Approximate values: calculated results with some random noise added.

The predicted binding energy (positive if they attract) (As_C(+1) + Mg_C(0) → As_C–Mg_C(+1)) for the Mg–As complex (Mg_C–As_C) in diamond (C), using approximate r2SCAN, is about 2.12 eV.
The binding energy (positive if they attract) (Mg_Zn(0) + v_Zn(-1) → Mg_Zn–v_Zn(-1)) obtained with approximate HSE06 for the vacancy–Mg complex (V_Zn–Mg_Zn) in wurtzite ZnO is about 0.01 eV.
The approximate r2SCAN binding energy (positive if they attract) (B_Si(-1) + Ga_Si(-1) → B_Si–Ga_Si(-2)) for B on Si's site next to Ga on Si's site in zinc-blende SiGe (F-43m, an ordered alloy) (remark: B_Si–Ga_Si(-2) can rearrange into a lower defect; B_Si(-1) can rearrange into a lower defect) is about -0.04 eV.
Evaluating the binding energy (positive if they attract) (C_O(0) + F_i(0) → C_O–F_i(0)) for the F–C complex (F_i–C_O) in quartz (SiO2) (P3221) (remark: C_O–F_i can rearrange into a lower defect; F_i can rearrange into a lower defect) with approximate r2SCAN gives 4.14 eV.
When the Sr–F complex (Sr_Hf–F_O) in o-HfO2 (Pca21) (remark: the host may rearrange around F_O–Sr_Hf(+1)) is treated with approximate HSE06, the binding energy (positive if they attract) (F_O(+1) + Sr_Hf(0) → F_O–Sr_Hf(+1)) is 1.01 eV.
For reference, the approximate HSE06 binding energy (positive if they attract) (Fermi level at the host's own trapped hole's level) for the Si–Ge complex (Si_Y–Ge_Y) in cubic Y2O3 (remark: the host may rearrange around Ge_Y–Si_Y(+4)) is 0.40 eV.
Modelling the H–Bi complex (H_i–Bi_Si) in diamond cubic Si with approximate HSE06, one finds that the binding energy (positive if they attract) (Fermi level at the valence band's top) is about -0.4 eV.
The table lists the approximate HSE06 binding energy (positive if they attract) (v_Ca(0) + F_i(0) → v_Ca–F_i(0)) for the F–vacancy complex (F_i–V_Ca) in fluorite CaF2 (remark: the host may rearrange around v_Ca(0)) as about 0.96 eV.
For the vacancy–Ti complex (V_Si–Ti_Si) in beta-Si3N4 (remark: the host may rearrange around Ti_Si–v_Si(-2); Ti_Si–v_Si can rearrange into a lower defect; v_Si can rearrange into a lower defect), the binding energy (positive if they attract) (Ti_Si(0) + v_Si(-2) → Ti_Si–v_Si(-2)) expected from approximate HSE06 is 0.55 eV.
The short answer is that the approximate r2SCAN binding energy (positive if they attract) (B_Al(0) + O_N(-1) → B_Al–O_N(-1)) for the O–B complex (O_N–B_Al) in wurtzite AlN is 1.83 eV.
The approximate HSE06 result for the binding energy (positive if they attract) (Fermi level at the conduction band's bottom) of the Cu–Ga complex (Cu_i–Ga_Si) in diamond cubic Si (Fd-3m) is 0.62 eV.
